Estimates for ideal, clean interfaces

* Ta(110) on OsO2(101) (rutile structure): ML-r2SCAN+rVV10 (remark: this method has passed no lab check, and failed one on pairs that react) W$_{sep}$ 5 J m-2
* hexagonal Be(0001)/tetragonal K$_2$PdCl$_4$(100) interface: ML-r2SCAN+rVV10 (remark: this method failed a lab check: work of separation) W$_{sep}$ 0.2 J m-2
* trigonal Ta$_2$C(10$\bar{1}$0)/hexagonal Pt$_2$Si$_3$(0001) interface: ML-r2SCAN+rVV10 W$_{sep}$ 4.4 J m-2
* α-Ta(110)/orthorhombic Sr$_2$Ta$_2$O$_7$(010) interface: ML-r2SCAN+rVV10 (remark: this method failed a lab check: work of separation) W$_{sep}$ 1.4 J m-2